Output of a DFT surrogate for possibly hypothetical materials (not simulated directly).

compound & space group & theory & integrated molar absorption coefficient of the strongest IR band [km/mol] \\
\hline
Y3Au3As4 & I-43d & ML-r2SCAN meta-GGA & 905 \\
lanthanum zinc titanate & R-3, No. 148 & ML-r2SCAN and HSE06 & 3158 \\
AlB10GaH4O20 & Cm, No. 8 & ML-r2SCAN meta-GGA & 5231 \\
cobalt tetrafluoroborate & C2/c, No. 15 & ML-r2SCAN+rVV10 and r2SCAN & 1206 \\
LaAgF6 (lanthanum silver fluoride) & P-1, No. 2 & ML-r2SCAN+U and HSE06 & 530 \\
KHo2CuSe4 (potassium holmium copper selenide) & Cmcm, No. 63 & ML-r2SCAN+rVV10 and r2SCAN & 483 \\
AgAu2NaO6Ti2 & C2/m, No. 12 & ML-r2SCAN meta-GGA & 3499 \\
Ge3Na3P6Sn2 & R-3, No. 148 & ML-r2SCAN meta-GGA & 1042 \\
CdMgSeTe & R3m, No. 160 & ML-r2SCAN+rVV10 and r2SCAN & 363 \\
LiLaO2 (lithium lanthanum oxide) & P21/c, No. 14 & ML-r2SCAN meta-GGA & 586 \\
Cl12CsFr4Ho2Na & Fm-3m, No. 225 & ML-r2SCAN+rVV10 and r2SCAN & 1232 \\
InGaSe3 (indium gallium selenide) & P21/m, No. 11 & ML-r2SCAN+rVV10 and r2SCAN & 246 \\
Mn3ZrO4F2 & Pnma & ML-r2SCAN+U and HSE06 & 1290 \\
La3AgSnSe7 (lanthanum silver tin selenide) & P63, No. 173 & ML-r2SCAN+rVV10 and r2SCAN & 731 \\
BeMn3O7 (beryllium manganese oxide) & R-3, No. 148 & ML-r2SCAN+U and HSE06 & 3863 \\
CaLa2O6Si & C2, No. 5 & ML-r2SCAN meta-GGA & 879 \\